Rough figures, taken from calculations and perturbed at random.

In the approximate r²SCAN with HSE06 band edges description of Pb on InAlAs2(001) (remark: this method failed a lab check: a barrier's change between two contacts on one III–V crystal; this method failed a lab check: a barrier's change between two nitrides or other such compounds on Si or Ge), the barrier height Φ_Bp is about 1.08 eV.
Evaluating the barrier height Φ_Bp for Sc5Si3 on Si(110), with segregated Te (remark: this method failed its lab check) with approximate r²SCAN with HSE06 band edges gives 1.03 eV.
Method: approximate r²SCAN with HSE06 band edges; property: barrier height Φ_Bp; structure: VRh on 4H-SiC(0001) (remark: this method failed its lab check); value: about 1.6 eV.
The approximate r²SCAN with HSE06 band edges prediction for the barrier height Φ_Bp of Fe2CuGe2 on α-Ga2O3(0001) (remark: this method failed its lab check) is 3.01 eV.
Note that the approximate r²SCAN+rVV10 with HSE06 band edges barrier height Φ_Bp for a film of tetragonal TiAl3(112) on trigonal GaPO4(10-10) (remark: this method failed a lab check: a barrier's change between two metals on one substrate) is 5.9 eV.
With exchange and correlation described by approximate r²SCAN with HSE06 band edges, the barrier height Φ_Bp for Yb3Ge5 on AlGaAs2(001) (remark: this method failed a lab check: a barrier's change between two contacts on one III–V crystal; this method failed a lab check: a barrier's change between two nitrides or other such compounds on Si or Ge) is about 1.9 eV.
Density functional theory with approximate r²SCAN with HSE06 band edges puts the barrier height Φ_Bp for Ni3B on Cd2SeTe(001) (remark: this method failed its lab check) at about 0.82 eV.
For the barrier height Φ_Bp for a film of hexagonal Nb3Te4(10-10) on cubic Si(100) (remark: this method failed a lab check: a barrier's change between two metals on one substrate), the approximate r²SCAN+rVV10 with HSE06 band edges value is about 0.9 eV.
We report the approximate r²SCAN+rVV10 with HSE06 band edges barrier height Φ_Bp for Fd-3m LaNi2(110) on R3m BaTiO3(11-20) (remark: this method failed a lab check: a barrier's change between two metals on one substrate) as 3.32 eV.
Note on WB on diamond(100) (remark: this method failed its lab check): barrier height Φ_Bp with approximate r²SCAN with HSE06 band edges is about 0.81 eV.
We report the approximate r²SCAN+rVV10 with HSE06 band edges barrier height Φ_Bp for the TiSe2–monolayer InSe interface (remark: this method failed a lab check: a barrier's change between two contacts, against spectra) as 1.04 eV.
Result for a film of cubic LaRh2(100) on orthorhombic Sb2S3(100) (remark: this method failed a lab check: a barrier's change between two metals on one substrate), approximate r²SCAN+rVV10 with HSE06 band edges level, barrier height Φ_Bp: about 1.8 eV.
According to approximate r²SCAN with HSE06 band edges, the barrier height Φ_Bp for Pt2Si on 4H-SiC(000-1) (remark: this method failed its lab check) equals 1.9 eV.
Entry for Y3Si5 on InAlAs2(001) (remark: this method failed a lab check: a barrier's change between two contacts on one III–V crystal; this method failed a lab check: a barrier's change between two nitrides or other such compounds on Si or Ge): approximate r²SCAN with HSE06 band edges barrier height Φ_Bp = 0.7 eV.
With the approximate r²SCAN+rVV10 with HSE06 band edges functional, the barrier height Φ_Bp for P-3m1 Ag2F(01-11) on P-1 Te3SeO8(001) (remark: this method failed a lab check: a barrier's change between two metals on one substrate) works out to 1.73 eV.
In approximate r²SCAN+rVV10 with HSE06 band edges, the barrier height Φ_Bp associated with the Au(111)–monolayer α-In2Se3 (octahedral In down) interface (remark: this method failed a lab check: a barrier's change between two contacts, against spectra) is about 2.0 eV.
The value we adopt for the approximate r²SCAN with HSE06 band edges barrier height Φ_Bp of Ta2Si on AlGaN2(000-1) (remark: this method failed its lab check) is 2.8 eV.
